Estimates, from a fitted model

Table. ML-estimated photoelectric work function [eV].
Er3Si (I4/mcm, #140), 3.1
Cu2.8O0.2N, 5.0
Nb0.01Ta1.99GeTe4, 4.5
Ti2S3, 4.9
SrCa3S, 2.7
Cs2SeBr6 (Fm-3m, #225), 5.1
AlGeTe, 4.9
K0.08Rb1.92TeI6, 5.0
Bi0.81Sb0.19, 4.3
OsF0.7Cl3.3, 5.8
Na0.4Hg0.6, 3.1
KOs2As2, 1.3
Sm0.8Y0.2, 2.9
CeAs0.05B6.15, 2.7
RhO, 5.2
BeZnPtSe4, 5.4
ZnInSeF, 4.5
Ta0.92Nb0.08C0.964, 4.1
Zr6CuBi2, 3.8
La0.81Sr0.19B6, 2.5
Be0.7Mn0.3Te, 4.7
B6Cd, 4.4
CsNa2P2 (I4/mmm, #139), 2.2
CePd2.15Ni0.05Ge2, 4.0
Tb2Ti5Ge4C, 3.8
La0.47Sr0.53B6, 2.6
K3YI6, 4.0
Bi0.91Sb1.09Te4As (R-3m, #166), 5.0
Cu3Si, 4.7
Sb0.9S0.1 (R-3m, #166), 4.6
GdCoBPtO5, 5.1
Y4.5Mn0.5Ru2 (C2/c, #15), 3.0